Note: every value here is a machine-learned estimate of the named method's result; none was calculated or measured. Some random noise has been added.

System: the Pd(111)/La2O3(0001) (A-type sesquioxide structure) boundary decorated with a sheet density of 1.3e15 Cr atoms per cm² (remark: not checked against measurements); functional: ML-estimated r2SCAN; interfacial work of separation (both surfaces relaxed, impurity retained by the one that binds it more strongly): about 1.2 J/m².
For a film of Ta(110) on δ-MoN-type MoN(10-10) with S impurities at 9.3e14 cm⁻² at the interface (remark: not checked against measurements), we find the ML-estimated r2SCAN relaxed work of separation (impurity left on the energetically preferred surface) to be 0.6 J/m2.
The ML-estimated r2SCAN+rVV10 prediction for the relaxed film-substrate work of separation of a layer of Ag(111) on a substrate of TiO2(110) (rutile structure) with a sheet density of 7.8e14 F atoms per cm² sandwiched between them (remark: this method failed a lab check: a work of adhesion's change between two substrates) is about 1.52 J/m².
Using ML-estimated r2SCAN+rVV10, we find that the impurity-modified work of separation for the interface between Cu(111) and tugarinovite-type MoO2(-101) containing F at 0.67 monolayer coverage (remark: this method has passed no lab check, and failed one on pairs that react) is about 2.2 J/m².
ML-estimated r2SCAN predicts the work of separation for the Ni(111)/ZrN(110) (rock salt structure) boundary decorated with a sheet density of 3.4e14 C atoms per cm² (remark: not checked against measurements) to be 3.73 J/m².
Within the ML-estimated r2SCAN+rVV10 approximation, the relaxed film-substrate work of separation for Ni2Si(210) (Co2Si structure) covered first with 12.9 N atoms per square nanometre and then with Ag(111) (remark: this method has passed no lab check, and failed one on pairs that react) takes the value 1.18 J/m².
Estimated relaxed separation energy per unit area for the Sn(100)/Fe2P-type Pd2Si(11-21) interface with 12.2 C atoms per square nanometre (remark: not checked against measurements) (ML-estimated r2SCAN): about 0.8 J/m2.
The table lists the ML-estimated r2SCAN work of separation (relaxed, with the impurity staying on whichever surface gives the lower energy) for the Sn(100)/Hf-ended orthorhombic perovskite-type SrHfO3(101) interface with H at an areal density of 13.6 nm^-2 (remark: not checked against measurements) as 0.07 J/m².
Checked the ML-estimated r2SCAN relaxed work of separation for the Nb(110)/matlockite-type LaOCl(001) interface with Al at a dose of 3.0e14 cm^-2 (remark: not checked against measurements) and got about 0.1 J/m².
The ML-estimated r2SCAN+rVV10 prediction for the relaxed separation work of Pd(111) in contact with polar orthorhombic hafnia-type HfO2(210) across an interface containing B at a dose of 4.4e14 cm^-2 (remark: this method failed a lab check: a work of adhesion's change between two substrates) is 1.8 J/m².
For a system consisting of Al(111) on calcium hexaboride-type LaB6(111) with S at a dose of 1.0e15 cm^-2 trapped beneath the film (remark: not checked against measurements), the ML-estimated r2SCAN relaxed work of separation (cost per unit area of detaching the film, with the impurity on the more favourable face) is about 0.2 J/m².
Entry for Al2O3(11-20) (corundum structure) covered first with N impurities at 5.6e14 cm⁻² and then with Pd(001) (remark: not checked against measurements): ML-estimated r2SCAN relaxed work of separation (impurity left on the energetically preferred surface) = 0.31 J/m2.
For the relaxed separation work (lower of the values for leaving the impurity on the film or on the substrate) for Ag(111) bonded to C-ended WC(0001) (tungsten carbide structure) with 1.2e15 S atoms per square centimetre in between (remark: not checked against measurements), the ML-estimated r2SCAN value is 0.3 J/m2.
The relaxed separation work (lower of the values for leaving the impurity on the film or on the substrate) obtained with ML-estimated r2SCAN+rVV10 for the interface between Ru(0001) and HfO2(001) (baddeleyite structure) containing 0.15 ML of B (remark: this method failed a lab check: a work of adhesion's change between two substrates) is about 1.8 J/m².
The ML-estimated r2SCAN functional places the work of separation after relaxation for Pd(001) on MgO(110) (rock salt structure) with Al impurities at 1.1e15 cm⁻² between them (remark: not checked against measurements) at about 1.53 J/m².
[ML-estimated r2SCAN+rVV10] The relaxed interfacial work of separation for SiO2(111) (α-cristobalite structure) coated with W(110), with P at an areal density of 2.9 nm^-2 at the boundary (remark: this method failed a lab check: a work of adhesion's change between two substrates) is 0.56 J/m2.
The value we adopt for the ML-estimated r2SCAN interfacial work of separation (both surfaces relaxed, impurity retained by the one that binds it more strongly) of the Ca(111)/C-ended WC(0001) (tungsten carbide structure) boundary decorated with a sheet density of 5.3e14 S atoms per cm² (remark: not checked against measurements) is 2.4 J/m².
[ML-estimated r2SCAN] The separation energy per unit area (after relaxation, impurity kept on the side that minimizes the energy) for the Sn(100)/Mo-ended SrMoO3(001) (cubic perovskite structure) boundary decorated with O at 4.2 atoms per nm² (remark: not checked against measurements) is 0.26 J/m2.
